Machine-learning estimates for real and hypothetical materials (not simulated directly)

formula & symmetry & functional & remark & result \\
\hline
SiO2/HfO2 (amorphous, oxide dipole layer with Gd/Ga = 50/50) & - & ML-r²SCAN & a learned potential made the glass; this method failed a lab check; the HfO2 is largely crystalline & change in threshold voltage -0.210 V \\
palladium diantimonide/AlGaAs2(001) & - & ML-r²SCAN & - & interfacial energy 0.95 J m⁻² \\
glassy Si0.21C0.55H0.24 (mass density 1.927 g cm⁻³) & - & ML-r²SCAN+rVV10 & a learned potential made the glass & ΔEf 0.30 eV/atom \\
Hg3Mg4Sb(100) slab & No. 139 & ML-RPBE & - & hydrogen adsorption energy calculated with the RPBE functional 0.17 eV \\